Surrogate-model predictions

{"compound": "wurtzite GaN", "space_group": "P63mc", "system": "C on N's site next to Te on N's site", "method": "ML-hybrid DFT (HSE06)", "remark": "shallow levels aren't counted", "charge-state transition level (2+/+) under the CBM [eV]": 2.52}
{"compound": "bixbyite Y2O3", "system": "defect pair of a substitutional Al impurity at the Y site and a substitutional Ti impurity at the Y site (AlY–TiY)", "method": "ML-estimated hybrid DFT (HSE06)", "remark": "shallow levels aren't counted", "charge-state transition level (0/−) under the CBM [eV]": 0.7}
{"compound": "Si-I", "system": "defect pair of Zn on a lattice site and a Fe interstitial defect (Zn(Si)–Fe(i))", "method": "ML-estimated hybrid DFT (HSE06)", "remark": "shallow levels aren't counted", "charge-state transition level (0/−) under the CBM [eV]": 0.51}
{"compound": "monoclinic InGaZnO4 (indium gallium zinc oxide)", "space_group": "P2/m", "system": "defect pair of a substitutional Li impurity at the Ga site and a substitutional W impurity at the In site (LiGa–WIn), an ordered alloy", "method": "ML-estimated hybrid DFT (HSE06)", "remark": "shallow levels aren't counted", "charge-state transition level (+/0) under the CBM [eV]": 0.31}
{"compound": "wurtzite AlN", "space_group": "P63mc", "system": "defect pair of a substitutional Mg impurity at the Al site and a vanadium interstitial defect", "method": "surrogate hybrid DFT (HSE06)", "remark": "shallow levels aren't counted", "charge-state transition level (+/0) under the CBM [eV]": 2.27}
{"compound": "β-Ga2O3", "system": "defect pair of a substitutional Re impurity at the Ga site and an O self-interstitial (Re(Ga)–O(i))", "method": "ML-hybrid DFT (HSE06)", "remark": "shallow levels aren't counted", "charge-state transition level (+/0) under the CBM [eV]": 1.42}
{"compound": "hexagonal La2O3", "system": "defect pair of a substitutional Al impurity at the La site and a K interstitial defect (Al(La)–K(i))", "method": "ML-predicted hybrid DFT (HSE06)", "remark": "shallow levels aren't counted", "charge-state transition level (0/−) under the CBM [eV]": 0.19}
{"compound": "monoclinic HfO2", "system": "defect pair of a substitutional Se impurity at the O site and a substitutional Y impurity at the Hf site (SeO–YHf)", "method": "surrogate hybrid DFT (HSE06)", "remark": "shallow levels aren't counted", "charge-state transition level (5+/3+) under the CBM [eV]": 4.71}
{"compound": "4H-SiC", "space_group": "P63mc", "system": "defect pair of a substitutional Ge impurity at the Si site and a vanadium interstitial defect", "method": "estimated hybrid DFT (HSE06)", "remark": "shallow levels aren't counted", "charge-state transition level (+/0) under the CBM [eV]": 0.83}
{"compound": "monoclinic HfZrO4 (hafnium zirconium oxide)", "space_group": "Pc", "system": "defect pair of a substitutional La impurity at the Zr site and a substitutional Zn impurity at the Zr site (LaZr–ZnZr), an ordered alloy", "method": "estimated hybrid DFT (HSE06)", "remark": "shallow levels aren't counted", "charge-state transition level (+/0) under the CBM [eV]": 5.03}